amorphous B58Co42 oxide by ML-r²SCAN+rVV10 (remark: a learned potential made the glass) -> ΔE_form -2.15 eV atom⁻¹
amorphous FeTaP alloy (atomic ratio Fe:Ta:P = 84:7:9) by ML-r²SCAN (remark: a learned potential made the glass) -> ΔE_form 0.02 eV atom⁻¹
amorphous silicon yttrium boron oxide (Y/(Si+Y+B) = 0.3, B/(Si+Y+B) = 0.14) by ML-r²SCAN+rVV10 (remark: a learned potential made the glass) -> ΔE_form -3.18 eV atom⁻¹
a-InGeS (atomic ratio In:Ge:S = 67:29:4) by ML-r²SCAN+rVV10 (remark: a learned potential made the glass) -> ΔE_form 0.07 eV atom⁻¹